Pmmn Cu3Al(100) on P-62m CaP(10-10) / ML-r²SCAN+rVV10 (remark: this method failed a lab check) / work of interfacial separation: 1.86 J/m^2
Nb3Te(111)/Hf2N2S(01-11) interface / ML-r²SCAN+rVV10 (remark: this method failed a lab check) / work of interfacial separation: 2.42 J/m^2
MnF2(100)/Pt3Ge(101) interface / ML-r²SCAN+rVV10 (remark: this method failed a lab check) / work of interfacial separation: 0.86 J/m^2
Fm-3m ZrC(100) on I41md NbAs(001) / ML-r²SCAN+rVV10 (remark: this method failed a lab check) / work of interfacial separation: 3.27 J/m^2
ZnTe(110)/CuBSe2(110) interface / ML-r²SCAN+rVV10 (remark: this method failed a lab check) / work of interfacial separation: 0.27 J/m^2
Fd-3m Ag2MoO4(111) on P63/mmc MoSe2(0001) / ML-r²SCAN+rVV10 (remark: this method failed a lab check) / work of interfacial separation: 0.57 J/m^2
Bi2TeO5(100)/BaSi2O5(100) interface / ML-r²SCAN+rVV10 (remark: this method failed a lab check) / work of interfacial separation: 0.49 J/m^2
Pm-3m AuZn(100) on I-42d CuGaTe2(110) / ML-r²SCAN+rVV10 (remark: this method failed a lab check) / work of interfacial separation: 1.20 J/m^2